| crystal | space group | case | theory | remark | result |
|---|---|---|---|---|---|
| Mg2NiAl3 | R-3m | - | ML-r2SCAN | - | phonon-limited resistivity at 300 K 9.5 μΩ cm |
| Ge39As24Te15Se22 glass | - | - | an ML model of a learned potential | - | density 4.87 g/cm³ |
| TiV4Al5 | P4/mmm | - | ML-r2SCAN | - | shear modulus 78 GPa |
| a-Al0.7Ba0.3O1.8 deposited on GaN | - | - | ML-r²SCAN with hybrid band edges | a learned potential made the glass; this method failed a lab check | electron barrier 2.41 eV |
| non-crystalline Ta46Ni28Ti26 | - | - | ML-r2SCAN | a learned potential made the glass; the modulus is about 15% above a fully relaxed glass's | Young's modulus 119 GPa |
| film of hexagonal Co(0001) on rhombohedral RbLaSe2(0001), lattice match 2 | - | - | ML-r²SCAN+rVV10 | this method failed a lab check | work of separation 0.33 J/m² |
| BaAsNO6 | P-1 | - | ML-r²SCAN+U+rVV10 | - | shear modulus 22.7 GPa |
| Pb8V6O19 | C2/m | neutral O vacancy, O-rich | ML-r2SCAN | - | formation energy 3.93 eV |